Estimated by a model fitted to DFT

According to ML-DFT-HSE06, Kᵢ-Te_{O} in m-hafnium dioxide has a binding energy (positive if they attract) (Te_O(-2) + K_i(+1) → Te_O–K_i(-1)) of 1 eV.